trigonal In2 Pt2 Te5 in P-3
functional: ML-r2SCAN
remark: without LO-TO splitting
top zone-centre optical mode: 178 cm^-1

orthorhombic Ca1 In4 S7(010) in Pmn2_1, from the bulk band edges
functional: ML-HSE06
ionization energy: 7.1 eV

monoclinic Ag3 Ca1 Cu2 La16(001) in P2_1/m
functional: ML-RPBE
ΔE_ads(CH3) at the RPBE level: 0.2 eV

monoclinic As1 Pu3 S8 in C2/m
functional: ML-HSE06+D3
high-frequency relative permittivity: 8